# Predictions of a model fitted to DFT for real and hypothetical materials (not simulated directly)

ML-PBEsol gives the (112) surface of Sc3Te (Cmcm) a surface energy of 1.13 J/m². ML-r2SCAN+rVV10 predicts that the (10-2) surface of C11H16NO5P (P21) has a surface energy of 0.14 J/m². ML-r2SCAN gives the (11-3) surface of Mg2Ta2O7 (P21/c) a surface energy of 1.17 J/m². ML-r2SCAN predicts that CoSn2Au9(111) surface (P4/mbm, No. 127) has a surface energy of 0.75 J/m². ML-r2SCAN+rVV10 predicts that Ba3Pd2Cu2(01-15) surface (R-3m, No. 166) has a surface energy of 0.56 J/m². ML-PBEsol gives Er3ZrN4(010) surface (Cmmm, No. 65) a surface energy of 1.38 J/m². ML-r2SCAN predicts that the (40-1) surface of Ca5Sn2 (C2/c) has a surface energy of 0.64 J/m². ML-r2SCAN predicts that CsCd2P4(111) surface (I4/mmm, No. 139) has a surface energy of 0.30 J/m². ML-r2SCAN predicts that TlLuMo2O8(112) surface (I-4, No. 82) has a surface energy of 0.45 J/m². ML-r2SCAN gives OsBeCa(100) surface (Pnma, No. 62) a surface energy of 0.86 J/m². ML-r2SCAN predicts that UNi4P2(110) surface (P4_2/mnm, No. 136) has a surface energy of 1.76 J/m². ML-r2SCAN+rVV10 predicts that KAcS2(0001) surface (R-3m, No. 166) has a surface energy of 0.52 J/m². ML-r2SCAN predicts that Y2GdO3(130) surface (Immm, No. 71) has a surface energy of 0.99 J/m². ML-r2SCAN gives the (100) surface of LiLaBr4 (P2/c) a surface energy of 0.11 J/m². ML-PBEsol predicts that SrTiIn2N4(01-15) surface (R-3m, No. 166) has a surface energy of 0.79 J/m². ML-r2SCAN predicts that Y2HgN(10-11) surface (P6_3/mmc, No. 194) has a surface energy of 1.08 J/m².